1. PtGe<sub>2</sub>(110)/SrZrN<sub>2</sub>(10-14): ML-r²SCAN+rVV10 (remark: this method failed a lab check) work of separation W<sub>sep</sub> 1.33 J/m2
2. NiGe(001)/BaMoO<sub>4</sub>(112): ML-r²SCAN+rVV10 (remark: this method failed a lab check) work of separation W<sub>sep</sub> 0.72 J/m2
3. Fm-3m MgS(100) on C2/c V2Se9(110): ML-r²SCAN+rVV10 (remark: this method failed a lab check) work of separation W<sub>sep</sub> 0.27 J/m2
4. ZnSe(110)/As<sub>2</sub>Se<sub>3</sub>(010), fit 2: ML-r²SCAN+rVV10 (remark: this method failed a lab check) work of separation W<sub>sep</sub> 0.28 J/m2
5. Fe(100)/CoSi<sub>2</sub>(110), fit 2: ML-r²SCAN+rVV10 (remark: this method failed a lab check) work of separation W<sub>sep</sub> 3.83 J/m2
6. I222 Ag2BaSnSe4(100) on R-3 MgPdF6(01-12): ML-r²SCAN+rVV10 (remark: this method failed a lab check) work of separation W<sub>sep</sub> 0.85 J/m2
7. MgAl<sub>2</sub>Se<sub>4</sub>(0001)/CoAl<sub>2</sub>O<sub>4</sub>(110): ML-r²SCAN+rVV10 (remark: this method failed a lab check) work of separation W<sub>sep</sub> 0.29 J/m2
8. CoSi<sub>2</sub>(111)/PtS(100): ML-r²SCAN+rVV10 (remark: this method failed a lab check) work of separation W<sub>sep</sub> 2.20 J/m2
9. orthorhombic BaTiO<sub>3</sub>(100)/DyNiSb(100): ML-r²SCAN+rVV10 (remark: this method failed a lab check) work of separation W<sub>sep</sub> 1.68 J/m2
10. In(110)/DyH<sub>2</sub>(111), fit 2: ML-r²SCAN+rVV10 (remark: this method failed a lab check) work of separation W<sub>sep</sub> 1.25 J/m2
11. P2/c ScNbO4(110) on Fm-3m Na2Te(111): ML-r²SCAN+rVV10 (remark: this method failed a lab check) work of separation W<sub>sep</sub> 0.54 J/m2
12. Al<sub>2</sub>TiO<sub>5</sub>(010)/Cr<sub>3</sub>Si(110): ML-r²SCAN+rVV10 (remark: this method failed a lab check) work of separation W<sub>sep</sub> 2.45 J/m2
13. SnSe(100) [Pnma]/K<sub>3</sub>OI(110): ML-r²SCAN+rVV10 (remark: this method failed a lab check) work of separation W<sub>sep</sub> 0.32 J/m2
14. ScAuSn(110)/AlO<sub>2</sub>H(100), fit 2: ML-r²SCAN+rVV10 (remark: this method failed a lab check) work of separation W<sub>sep</sub> 0.68 J/m2
15. Fm-3m Ag(100) on Fm-3m NdSb(100): ML-r²SCAN+rVV10 (remark: this method failed a lab check) work of separation W<sub>sep</sub> 1.39 J/m2
16. Al<sub>5</sub>C<sub>3</sub>N(0001)/Al<sub>4</sub>CO<sub>4</sub>(110): ML-r²SCAN+rVV10 (remark: this method failed a lab check) work of separation W<sub>sep</sub> 1.00 J/m2
17. fcc Co(110)/PdCu<sub>3</sub>(100): ML-r²SCAN+rVV10 (remark: this method failed a lab check) work of separation W<sub>sep</sub> 3.89 J/m2
18. V<sub>3</sub>Sn(111)/CuAl<sub>2</sub>(110): ML-r²SCAN+rVV10 (remark: this method failed a lab check) work of separation W<sub>sep</sub> 3.89 J/m2
19. TaP(101)/AlN(11-20): ML-r²SCAN+rVV10 (remark: this method failed a lab check) work of separation W<sub>sep</sub> 1.92 J/m2
20. LaGa<sub>2</sub>(0001)/Sr<sub>2</sub>ZnN<sub>2</sub>(001), fit 2: ML-r²SCAN+rVV10 (remark: this method failed a lab check) work of separation W<sub>sep</sub> 1.35 J/m2
21. ThGe(100)/AlAs(110): ML-r²SCAN+rVV10 (remark: this method failed a lab check) work of separation W<sub>sep</sub> 1.07 J/m2
22. Hf(10-11)/InSe(0001) [P6<sub>3</sub>/mmc]: ML-r²SCAN+rVV10 (remark: this method failed a lab check) work of separation W<sub>sep</sub> 2.21 J/m2
23. NdS<sub>2</sub>(100)/Pt(111): ML-r²SCAN+rVV10 (remark: this method failed a lab check) work of separation W<sub>sep</sub> 2.10 J/m2
24. Sb(0001)/Ca<sub>3</sub>Ti<sub>2</sub>O<sub>7</sub>(110): ML-r²SCAN+rVV10 (remark: this method failed a lab check) work of separation W<sub>sep</sub> 0.31 J/m2
25. Sr<sub>2</sub>Sn(001)/Cu(110): ML-r²SCAN+rVV10 (remark: this method failed a lab check) work of separation W<sub>sep</sub> 1.84 J/m2
26. Cu<sub>2</sub>SnS<sub>3</sub>(010)/RbErS<sub>2</sub>(10-11): ML-r²SCAN+rVV10 (remark: this method failed a lab check) work of separation W<sub>sep</sub> 0.57 J/m2
27. R-3m PtCoO2(0001) on Fm-3m HfO2(111): ML-r²SCAN+rVV10 (remark: this method failed a lab check) work of separation W<sub>sep</sub> 2.69 J/m2
28. LaN(100)/AgAlO<sub>2</sub>(10-10), fit 2: ML-r²SCAN+rVV10 (remark: this method failed a lab check) work of separation W<sub>sep</sub> 0.78 J/m2
29. NaCl(100)/CoSi<sub>2</sub>(110): ML-r²SCAN+rVV10 (remark: this method failed a lab check) work of separation W<sub>sep</sub> 0.32 J/m2
30. AgAlTe<sub>2</sub>(110)/SrMg<sub>2</sub>Bi<sub>2</sub>(0001): ML-r²SCAN+rVV10 (remark: this method failed a lab check) work of separation W<sub>sep</sub> 0.59 J/m2
31. Fd-3m YNi2(110) on Pnnm RuAs2(101): ML-r²SCAN+rVV10 (remark: this method failed a lab check) work of separation W<sub>sep</sub> 3.41 J/m2
32. I41/amd TiO2(112) on P63/mmc MoTe2(0001): ML-r²SCAN+rVV10 (remark: this method failed a lab check) work of separation W<sub>sep</sub> 0.32 J/m2